ML-r2SCAN+rVV10 predicts that amorphous As-Ge-Se (35 at.% Ge and 25 at.% Se, balance As) (remark: a learned potential made the glass) has an elastic modulus (E) of 36 GPa.

ML-r2SCAN+rVV10 predicts that amorphous titanium tantalum niobium oxide (Ti0.45Ta0.35Nb0.2O2.275) (remark: a learned potential made the glass) has an elastic modulus (E) of 96 GPa.

ML-r2SCAN+rVV10 gives amorphous zirconium silicon niobium oxide (Zr0.69Si0.18Nb0.13O2.065) (remark: a learned potential made the glass) an elastic modulus (E) of 115 GPa.

ML-r2SCAN+rVV10 gives amorphous Hf76S24 oxynitride with 37% N (remark: a learned potential made the glass) an elastic modulus (E) of 144 GPa.

ML-r2SCAN+rVV10 gives amorphous Al-Si-O (cation ratio Al:Si = 90:10) (remark: a learned potential made the glass) an elastic modulus (E) of 153 GPa.

ML-DFT (r2SCAN) predicts that Co-Fe-B glass (34 at.% Fe and 30 at.% B, balance Co) (remark: a learned potential made the glass; the modulus is about 15% above a fully relaxed glass's) has an elastic modulus (E) of 204 GPa.

ML-r2SCAN+rVV10 gives amorphous zinc gallium aluminum indium oxide (Zn0.36Ga0.36Al0.15In0.13O1.32) (remark: a learned potential made the glass) an elastic modulus (E) of 105 GPa.

ML-DFT (r2SCAN) gives Fe-Ni-B-P glass (31 at.% Ni, 25 at.% B and 9 at.% P, balance Fe) (remark: a learned potential made the glass; the modulus is about 15% above a fully relaxed glass's) an elastic modulus (E) of 165 GPa.

ML-DFT (r2SCAN) gives amorphous W57B36Hf7 (remark: a learned potential made the glass; the modulus is about 15% above a fully relaxed glass's) an elastic modulus (E) of 286 GPa.

ML-DFT (r2SCAN) predicts that amorphous Mg45B20Co22W13 (remark: a learned potential made the glass; the modulus is about 15% above a fully relaxed glass's) has an elastic modulus (E) of 86 GPa.

ML-r2SCAN+rVV10 gives amorphous hafnium zirconium scandium yttrium oxide (Hf0.57Zr0.21Sc0.17Y0.05O1.89) (remark: a learned potential made the glass) an elastic modulus (E) of 144 GPa.

ML-r2SCAN+rVV10 gives amorphous titanium zirconium yttrium lutetium oxide (Ti0.53Zr0.22Y0.17Lu0.08O1.875) (remark: a learned potential made the glass) an elastic modulus (E) of 126 GPa.